Compound; Method; Remark; Young's modulus [GPa]
amorphous Hf78Nb18Al4 oxide; ML-r²SCAN+rVV10; a learned potential made the glass; 138
amorphous W48Zn35Mo17; ML-r²SCAN; "a learned potential made the glass; the modulus is about 15% above a fully relaxed glass's"; 166
amorphous Si63H29C4N4 (ρ = 2.295 g/cm³); ML-r²SCAN+rVV10; a learned potential made the glass; 101
amorphous 47In2O3-48.5SnO2-4.5Al2O3 (mol%); ML-r²SCAN+rVV10; a learned potential made the glass; 116
amorphous Si0.89B0.06Zr0.05O1.689N0.188; ML-r²SCAN+rVV10; a learned potential made the glass; 76
amorphous 92.5ZnO-7.5Al2O3 (mol%); ML-r²SCAN+rVV10; a learned potential made the glass; 91
amorphous B42Zn24Sn24N10 oxide; ML-r²SCAN+rVV10; a learned potential made the glass; 82
amorphous 70.4In2O3-14.8P2O5-7.4MgO-7.4GeO2 (mol%); ML-r²SCAN+rVV10; a learned potential made the glass; 95